Machine-learning estimates, not calculations

| Formula | Symmetry | System | Method | Remark | Result |
|---|---|---|---|---|---|
| wurtzite aluminium nitride | - | Y-S pair (Y(Al)–S(N)) | estimated HSE06 | shallow levels aren't counted | ε(+1/0) − E_v 5.04 eV |
| quartz (silicon(IV) oxide) | P3221, trigonal | Hf-Ca pair (Hf(Si)–Ca(Si)) | estimated HSE06 | shallow levels aren't counted | ε(0/-1) − E_v 3.06 eV |
| alpha-aluminum(III) oxide | - | F-As pair (F(i)–As(Al)) | ML-estimated HSE06 | shallow levels aren't counted | ε(-1/-3) − E_v 6.38 eV |
| HfZrO4 | Pc | La on Zr's site next to Te on O's site, an ordered alloy | estimated HSE06 | shallow levels aren't counted | ε(-1/-3) − E_v 5.3 eV |
| sinoite (disilicon dinitride oxide) | - | Na-Cu pair (Na(i)–Cu(i)) | ML-estimated HSE06 | shallow levels aren't counted | ε(+2/0) − E_v 3.63 eV |
| HfSiO4 | I41/amd | Ga on Si's site next to La on Si's site | ML-predicted HSE06 | shallow levels aren't counted | ε(0/-1) − E_v 1.41 eV |
| InGaZnO4 | P2/m | Be on Zn's site next to N on O's site, an ordered alloy | ML-HSE06 | shallow levels aren't counted | ε(+5/+4) − E_v 0.45 eV |
| β-carborundum | - | vanadium-on-Si substitution adjacent to a Co-on-Si substitution | ML-estimated HSE06 | shallow levels aren't counted | ε(+1/0) − E_v 0.73 eV |
| h-BN | P63/mmc | Be on B's site next to Cd on B's site | ML-predicted HSE06 | shallow levels aren't counted | ε(+1/0) − E_v 0.41 eV |
| cubic diindium trioxide | - | O-Ca pair (O(i)–Ca(In)) | ML-HSE06 | shallow levels aren't counted | ε(+2/+1) − E_v 0.18 eV |
| alpha-quartz GeO2 | P3121 | Ca on Ge's site next to Y on Ge's site | ML-estimated HSE06 | shallow levels aren't counted | ε(-2/-3) − E_v 3.94 eV |
| bromellite (beryllium monoxide) | - | I-As pair (I(O)–As(O)) | ML-HSE06 | shallow levels aren't counted | ε(+3/+2) − E_v 0.86 eV |
| zirconium(IV) silicate | I41/amd, tetragonal | Ti-Cu pair (Ti(Si)–Cu(Zr)) | ML-HSE06 | shallow levels aren't counted | ε(-3/-4) − E_v 6.1 eV |
| monoclinic HfO2 | P21/c | Ta on Hf's site next to W on Hf's site | surrogate HSE06 | shallow levels aren't counted | ε(+3/+2) − E_v 2.63 eV |
| diamond-cubic germanium | Fd-3m, cubic | Sb-Cl pair (Sb(Ge)–Cl(Ge)) | surrogate HSE06 | shallow levels aren't counted | ε(+2/+1) − E_v 0.37 eV |
| wurtzite ZnO | P63mc | Mo on Zn's site next to interstitial C | ML-predicted HSE06 | shallow levels aren't counted | ε(+2/+1) − E_v 1.65 eV |
| zinc-blende GeSi | - | O-S pair (O(i)–S(Ge)), chemically ordered alloy | ML-estimated HSE06 | shallow levels aren't counted | ε(+2/0) − E_v 0.55 eV |
| monoclinic gallium sesquioxide | - | K-Ge pair (K(Ga)–Ge(Ga)) | estimated HSE06 | shallow levels aren't counted | ε(0/-1) − E_v 1.25 eV |
| cubic gallium monophosphide | - | H-F pair (H(i)–F(P)) | surrogate HSE06 | shallow levels aren't counted | ε(0/-1) − E_v 1.68 eV |
| C | Fd-3m | S on C's site next to interstitial N | ML-estimated HSE06 | shallow levels aren't counted | ε(0/-1) − E_v 4.62 eV |
| cubic zinc telluride | - | Cl-Sb pair (Cl(i)–Sb(Zn)) | surrogate HSE06 | shallow levels aren't counted | ε(-1/-2) − E_v 1.71 eV |
| zinc-blende indium monophosphide | - | W-Ag pair (W(In)–Ag(In)) | ML-estimated HSE06 | shallow levels aren't counted | ε(+2/+1) − E_v 0 eV |
| A-lanthanum sesquioxide | - | Fe-Fe pair (Fe(i)–Fe(i)) | surrogate HSE06 | shallow levels aren't counted | ε(+2/+1) − E_v 3.29 eV |
| CaF2 | Fm-3m | Ga on F's site next to P on Ca's site | estimated HSE06 | shallow levels aren't counted | ε(+5/+3) − E_v 2.84 eV |
| m-zirconium(IV) oxide | - | Mn-N pair (Mn(i)–N(O)) | ML-estimated HSE06 | shallow levels aren't counted | ε(+3/+2) − E_v 1.48 eV |
| diamond cubic Si | Fd-3m | S on Si's site next to interstitial vanadium (V, which isn't a vacancy) | ML-estimated HSE06 | shallow levels aren't counted | ε(+1/0) − E_v 0.92 eV |
| 2H-MoS2 | P63/mmc | C on S's site next to interstitial F | ML-HSE06 | shallow levels aren't counted | ε(-1/-2) − E_v 1.31 eV |
| wurtzite gallium mononitride | P63mc, hexagonal | F-Te pair (F(i)–Te(N)) | ML-HSE06 | shallow levels aren't counted | ε(+1/0) − E_v 0.82 eV |
| zinc-blende gallium monoarsenide | F-43m, cubic | vacancy-As pair (V(Ga)–As(Ga)) | ML-estimated HSE06 | shallow levels aren't counted | ε(-1/-2) − E_v 1.19 eV |
| anatase (titanium(IV) oxide) | - | F-Mg pair (F(i)–Mg(Ti)) | ML-estimated HSE06 | shallow levels aren't counted | ε(+1/0) − E_v 0.8 eV |
| rutile tin(IV) oxide | P42/mnm, tetragonal | Si-Al pair (Si(Sn)–Al(Sn)) | surrogate HSE06 | shallow levels aren't counted | ε(+2/+1) − E_v 0.07 eV |
| cubic Y2O3 | Ia-3 | Li on Y's site next to interstitial H | ML-estimated HSE06 | shallow levels aren't counted | ε(+1/0) − E_v 0.97 eV |